Estimated by a model fitted to DFT

{"formula": "silicon-I", "case": "iodine–gallium complex (I_{Si}–Ga_{Si})", "xc": "surrogate HSE06", "association energy (Fermi energy at mid-gap, positive = bound) [eV]": 1.6}
{"formula": "4H-silicon carbide", "case": "nitrogen–tantalum complex (N_{i}–Ta_{C})", "xc": "ML-estimated HSE06", "association energy (Ta_{C}^• + N_{i}′ → (Ta_{C}–N_{i})^×, positive = bound) [eV]": 1.43}
{"formula": "rutile titanium dioxide", "case": "lanthanum–carbon complex (La_{Ti}–C_{O})", "xc": "ML-HSE06", "remark": "shallow levels aren't counted", "charge-state transition level (+5/+3) under the CBM [eV]": 1.19}
{"formula": "zincblende cadmium telluride", "sg": "F-43m", "case": "migration of the Br_{Te}–V_{Te} pair, q = -1", "xc": "estimated r2SCAN", "migration barrier [eV]": 1.68}
{"formula": "BN", "sg": "F-43m", "case": "Cd on B's site next to a vacancy of B", "xc": "ML-predicted HSE06", "association energy (Fermi energy at mid-gap, positive = bound) [eV]": 1.15}
{"formula": "monoclinic hafnium oxide", "sg": "P21/c", "case": "lithium–hydrogen complex (Li_{i}–H_{i})", "xc": "surrogate HSE06", "remark": "shallow levels aren't counted", "charge-state transition level (+2/0) referenced to the VBM [eV]": 3.71}
{"formula": "beta-silicon nitride", "case": "hydrogen–strontium complex (H_{i}–Sr_{Si})", "xc": "estimated HSE06", "association energy (neutral pair from neutral constituents, positive = bound) [eV]": 4.33}
{"formula": "wurtzite GaN", "sg": "P63mc", "case": "As on Ga's site next to Cd on Ga's site", "xc": "surrogate HSE06", "association energy (neutral pair from neutral constituents, positive = bound) [eV]": 2.64}
{"formula": "GaAs", "sg": "F-43m", "case": "Br migration by the vacancy mechanism, zinc-blende, on As's site, paired with a vacancy of As, charge +3", "xc": "ML-estimated HSE06", "migration barrier [eV]": 2.42}
{"formula": "La2O3", "sg": "P-3m1", "case": "P migration by the interstitial mechanism, hexagonal, charge +3", "xc": "ML-predicted HSE06", "migration barrier [eV]": 1.64}
{"formula": "zinc-blende GaP", "sg": "F-43m", "case": "Al on Ga's site next to interstitial Ni", "xc": "estimated HSE06", "remark": "shallow levels aren't counted", "charge-state transition level (+1/0) referenced to the VBM [eV]": 0.51}
{"formula": "HfZrO4", "sg": "Pc", "case": "Zr on O's site next to a vacancy of O, an ordered alloy", "xc": "ML-predicted HSE06", "remark": "shallow levels aren't counted", "charge-state transition level (+1/0) under the CBM [eV]": 1.52}
{"formula": "diamond-cubic Ge", "sg": "Fd-3m", "case": "In on Ge's site next to interstitial Cr", "xc": "ML-predicted HSE06", "association energy (In_{Ge}′ + Cr_{i}^•• → (In_{Ge}–Cr_{i})^•, positive = bound) [eV]": 0.82}
{"formula": "zincblende Si0.5Ge0.5", "case": "antimony–bismuth complex (Sb_{Si}–Bi_{Ge}), an ordered alloy", "xc": "surrogate HSE06", "remark": "shallow levels aren't counted", "charge-state transition level (+2/+1) referenced to the VBM [eV]": 0.79}
{"formula": "CuAu-type In0.5Ga0.5As", "case": "nitrogen–hafnium complex (N_{i}–Hf_{Ga}), an ordered alloy", "xc": "ML-estimated HSE06", "association energy (Hf_{Ga}^• + N_{i}^× → (Hf_{Ga}–N_{i})^•, positive = bound) [eV]": 0.45}
{"formula": "cubic gallium antimonide", "case": "vacancy–aluminum complex (V_{Sb}–Al_{Ga})", "xc": "ML-HSE06", "association energy (Al_{Ga}^× + V_{Sb}′ → (Al_{Ga}–V_{Sb})′, positive = bound) [eV]": 0.27}
{"formula": "2H-WSe2", "sg": "P63/mmc", "case": "Sb on W's site next to Si on W's site", "xc": "ML-HSE06", "association energy (neutral pair from neutral constituents, positive = bound) [eV]": 0.16}
{"formula": "rutile tin dioxide", "sg": "P42/mnm", "case": "interstitial arsenic diffusion, q = +1", "xc": "surrogate HSE06", "migration barrier [eV]": 0.75}
{"formula": "bixbyite indium oxide", "sg": "Ia-3", "case": "sulfur–germanium complex (S_{O}–Ge_{In})", "xc": "ML-estimated HSE06", "association energy (neutral pair from neutral constituents, positive = bound) [eV]": 0.36}
{"formula": "monoclinic zirconia", "sg": "P21/c", "case": "vacancy–manganese complex (V_{O}–Mn_{Zr})", "xc": "ML-estimated HSE06", "remark": "shallow levels aren't counted", "charge-state transition level (+4/+3) referenced to the VBM [eV]": 0.2}
{"formula": "InGaZnO4 (IGZO)", "sg": "P2/m", "case": "zinc–yttrium complex (Zn_{O}–Y_{Zn}), an ordered alloy", "xc": "ML-predicted HSE06", "association energy (Y_{Zn}^• + Zn_{O}′′ → (Y_{Zn}–Zn_{O})′, positive = bound) [eV]": 1.17}
{"formula": "cuprite cuprous oxide", "case": "hydrogen–rhenium complex (H_{i}–Re_{Cu})", "xc": "ML-HSE06", "association energy (Re_{Cu}^• + H_{i}^× → (Re_{Cu}–H_{i})^•, positive = bound) [eV]": 1.08}
{"formula": "2H-MoS2", "sg": "P63/mmc", "case": "As on Mo's site next to interstitial Be", "xc": "ML-estimated HSE06", "association energy (As_{Mo}′ + Be_{i}^• → (As_{Mo}–Be_{i})^×, positive = bound) [eV]": 1}
{"formula": "α-quartz silica", "case": "copper–sodium complex (Cu_{i}–Na_{Si})", "xc": "ML-estimated HSE06", "association energy (Na_{Si}^× + Cu_{i}^• → (Na_{Si}–Cu_{i})^•, positive = bound) [eV]": 3.31}
{"formula": "β-gallium oxide", "sg": "C2/m", "case": "interstitial chromium diffusion, q = +2", "xc": "ML-estimated HSE06", "migration barrier [eV]": 0.77}
{"formula": "fcc platinum", "sg": "Fm-3m", "case": "migration of the Ta_{Pt}–V_{Pt} pair", "xc": "ML-predicted r2SCAN", "migration barrier [eV]": 1.49}
{"formula": "tetragonal tin monoxide", "sg": "P4/nmm", "case": "interstitial arsenic diffusion, q = +1", "xc": "ML-predicted r2SCAN", "migration barrier [eV]": 0.91}
{"formula": "fluorite-type cobalt disilicide", "sg": "Fm-3m", "case": "migration of the O_{Co}–V_{Co} pair", "xc": "estimated r2SCAN", "migration barrier [eV]": 3.69}
{"formula": "α-calcium fluoride", "case": "strontium–aluminum complex (Sr_{Ca}–Al_{Ca})", "xc": "surrogate HSE06", "association energy (Al_{Ca}′ + Sr_{Ca}^× → (Al_{Ca}–Sr_{Ca})′, positive = bound) [eV]": 0.29}
{"formula": "theta-alumina", "case": "fluorine–sulfur complex (F_{i}–S_{O})", "xc": "ML-HSE06", "remark": "shallow levels aren't counted", "charge-state transition level (+3/+2) referenced to the VBM [eV]": 0.63}
{"formula": "argutite (germanium dioxide)", "case": "indium–fluorine complex (In_{Ge}–F_{O})", "xc": "ML-predicted HSE06", "association energy (F_{O}^• + In_{Ge}′ → (F_{O}–In_{Ge})^×, positive = bound) [eV]": 0.7}
{"formula": "bixbyite scandium oxide", "sg": "Ia-3", "case": "interstitial cobalt diffusion, q = +3", "xc": "ML-estimated r2SCAN", "migration barrier [eV]": 1.96}